ML estimates for known or invented materials

Q: What does ML-r²SCAN give for Sc₂TiRe₃ (R-3m)?
A: The mean sound speed is 2.7 km/s.

Q: What does ML-r²SCAN give for SrAg2O6 (P-31m)?
A: The mean sound speed is 2.8 km/s.

Q: What does ML-r²SCAN give for TiW₅Zr₄ (P4/mmm)?
A: The mean sound speed is 2.5 km/s.

Q: What does ML-r²SCAN give for Ca₃Ag₂Zn (P4/mmm)?
A: The mean sound speed is 2.2 km/s.